| Crystal | Symmetry | Functional | Remark | Minimum lattice thermal conductivity [W/(m K)] |
|---|---|---|---|---|
| In2NiPt | Fm-3m | ML-r²SCAN | probably metallic, and in good metals electrons carry most of the heat | 0.594 |
| Zr2GaSi3 | Pmma | ML-r²SCAN | probably metallic, and in good metals electrons carry most of the heat | 1.28 |
| Hf11Zr3Nb2Fe8 | P63/mmc | ML-r²SCAN | probably metallic, and in good metals electrons carry most of the heat | 0.710 |
| Y3Co4Ga2 | C2/m | ML-r²SCAN | probably metallic, and in good metals electrons carry most of the heat | 0.733 |
| SrAgMg2Al | Imm2 | ML-r²SCAN | probably metallic, and in good metals electrons carry most of the heat | 0.557 |
| Ba4Au3In | Pmm2 | ML-r²SCAN | probably metallic, and in good metals electrons carry most of the heat | 0.250 |
| TbMgPdRh | P-62m | ML-r²SCAN | probably metallic, and in good metals electrons carry most of the heat | 0.639 |
| LaP3O9 | P21/m | ML-r²SCAN | - | 1.03 |
| Ga6PdIn5 | Cmmm | ML-r²SCAN | probably metallic, and in good metals electrons carry most of the heat | 0.383 |
| Ba2La2Rh | P4/mmm | ML-r²SCAN | probably metallic, and in good metals electrons carry most of the heat | 0.255 |
| SiSb4Se11 | C2/c | ML-r2SCAN+rVV10 | - | 0.325 |
| Li2Si4O9 | P63/m | ML-r²SCAN | - | 2.23 |
| Sc4AuSn3 | P4/mmm | ML-r²SCAN | probably metallic, and in good metals electrons carry most of the heat | 0.634 |
| Ta3Cu14Pt7 | P-3 | ML-r²SCAN | probably metallic, and in good metals electrons carry most of the heat | 0.86 |
| EuFe2Ge2 | P-3m1 | ML-r²SCAN | probably metallic, and in good metals electrons carry most of the heat | 0.739 |
| Pd2PtS6 | C2/m | ML-r2SCAN+rVV10 | - | 0.580 |